Q: What does ML-r²SCAN+U give for Fe$_4$CdMgO$_8$ (space group R3m, No. 160)?
A: The estimated band gap is 1.9 eV.

Q: What does ML-r2SCAN give for Rh$_5$Co$_3$ (space group Cmmm, No. 65)?
A: The estimated band gap is 0.0 eV.

Task: estimate the ML model of a dielectric-dependent hybrid with spin–orbit coupling result for Na0.5Ag0.5NbO3/BiInO3 on LaScO3(001) (remark: this method failed a lab check).
Answer: E$_v$(Na$_{0.5}$Ag$_{0.5}$NbO$_3$) - E$_v$(BiInO$_3$) -0.2 eV

Q: What does ML-HSE06 give for the (100) facet of PCrO$_4$ (space group I4$_1$md, No. 109) (from the bulk band edges)?
A: The valence band maximum below the vacuum level is 8.4 eV.

Q: What does ML-r²SCAN with HSE06 band edges give for F on Te's site in BaTe4O9 (space group C2/c) (in the growth that favours it most) (remark: further charges may be stable)?
A: The defect formation enthalpy with the Fermi energy at midgap is 1.8 eV.

Task: estimate the ML-r2SCAN result for the (11$\bar{1}$) facet of In$_3$Zn$_4$AlNb$_2$O$_{15}$ (space group Pm, No. 6).
Answer: γ$_{surf}$ 1.0 J/m2

Q: What does ML-r2SCAN give for the (02$\bar{2}$1) facet of AlGaO$_3$ (space group R3c, No. 161)?
A: The γ$_{surf}$ is 2.0 J/m2.

Task: estimate the ML-r²SCAN with hybrid band edges result for the a-Ti$_{0.8}$P$_{0.2}$O$_{1.9}$/InGaAs$_2$ heterojunction (remark: a learned potential made the glass; this method failed a lab check).
Answer: E$_c$(Ti$_{0.8}$P$_{0.2}$O$_{1.9}$) - E$_c$(InGaAs$_2$) 1.7 eV

Task: estimate the ML-r2SCAN result for SrYMgTaO6 (space group P-1).
Answer: shear modulus G 85 GPa

Task: estimate the ML-HSE06 result for InAl$_4$SmO$_9$ (space group Amm2, No. 38) (remark: 4f levels left out).
Answer: estimated band gap 5.0 eV

Task: estimate the ML-r2SCAN result for calcium dialuminate (CaAl$_4$O$_7$) (space group Pnma, No. 62).
Answer: isotope-pure κ$_{ph}$ at T = 300 K, averaged over directions (BTE, r2SCAN) 3 W m⁻¹ K⁻¹

Q: What does ML-HSE06 with spin–orbit coupling give for Hg0.3125Cd0.6875Te/Hg0.125Cd0.25Mg0.625Te on InSb(001) (remark: this method failed a lab check)?
A: The E$_v$(Hg$_{0.3125}$Cd$_{0.6875}$Te) - E$_v$(Hg$_{0.125}$Cd$_{0.25}$Mg$_{0.625}$Te) is 0.5 eV.